Surrogate-model predictions

orthorhombic Pt$_2$Ge$_3$(100) on zircon-type TbPO$_4$(100) was studied in ML-estimated r2SCAN+rVV10 (remark: this method failed a lab check: work of separation), where its work of separation equals 0.81 J/m². Within ML-estimated r2SCAN+rVV10, trigonal HfS$_2$(0001) on orthorhombic CaCl$_2$(010) is found to have a work of separation of 0.17 J/m². trigonal CaMg$_2$Bi$_2$(0001) on orthorhombic CaCl$_2$(100) was studied in ML-estimated r2SCAN+rVV10, where its work of separation equals 0.39 J/m². orthorhombic ScGe$_2$(001) on orthorhombic MgGeN$_2$(010) was studied in ML-estimated r2SCAN+rVV10 (remark: this method failed a lab check: work of separation), where its work of separation equals 1.78 J/m².